Machine-learning estimates, not calculations

| crystal | functional | remark | W_sep [J/m2] |
|---|---|---|---|
| wurtzite-type GaN(11−20)/La(111) interface | ML-estimated r2SCAN+rVV10 | this method failed its lab check | 2.55 |
| R-3m HgIn(01-12)/Pnma Ca2Si(001) stack | ML-estimated r2SCAN+rVV10 | this method failed a lab check: work of separation | 1.42 |
| SiC(110) (zinc blende type)/Co(0001) interface | ML-estimated r2SCAN+rVV10 | this method failed its lab check | 3.52 |
| C2/m TaAs2(10-1)/P63/mcm Zr5Si3(10-10) stack | ML-estimated r2SCAN+rVV10 | - | 3.06 |